Output of a DFT surrogate for materials that may not exist (not first-principles results).

ML-HSE06 + SOC predicts that the CdSTe (Te fraction 0.25)–InAlAs (In fraction 0.3125) heterointerface (substrate: InP(110)) (remark: this method failed a lab check) has a VBO (first layer relative to the second layer) of -0.44 eV.

ML-HSE06 + SOC gives In0.6875Ga0.3125As0.5625P0.4375/Hg0.6875Zn0.3125S0.375Te0.625 on InP(001) (remark: this method failed a lab check) a VBO (first layer relative to the second layer) of -0.36 eV.

ML-HSE06 + SOC predicts that the GaAs–Al0.625Ga0.375As0.25Sb0.75 heterointerface (substrate: GaAs0.875P0.125(001)) (remark: this method failed a lab check) has a VBO (first layer relative to the second layer) of -0.69 eV.

ML-HSE06 + SOC gives the In0.0625Al0.0625Ga0.875P–InGaAs (In fraction 0.25) heterointerface (substrate: AlP(001)) (remark: this method failed a lab check) a VBO (first layer relative to the second layer) of -0.81 eV.

ML-HSE06 + SOC predicts that the AlGaAs (Al fraction 0.6875)–Zn0.3125Cd0.25Mg0.4375S heterointerface (substrate: Zn0.6875Cd0.3125Se(001)) (remark: this method failed a lab check) has a VBO (first layer relative to the second layer) of 1.59 eV.

ML-HSE06 + SOC predicts that MgS0.4375Te0.5625/InSb on ZnTe(110) (remark: this method failed a lab check) has a VBO (first layer relative to the second layer) of -2.03 eV.

ML-HSE06 + SOC predicts that the CdSe–In0.1875Al0.8125As0.6875Sb0.3125 heterointerface (substrate: ZnTe(110)) (remark: this method failed a lab check) has a VBO (first layer relative to the second layer) of -0.96 eV.

ML-HSE06 + SOC gives Si/Si0.875Ge0.09375Sn0.03125 on Ge(001) (remark: this method failed a lab check) a VBO (first layer relative to the second layer) of -0.08 eV.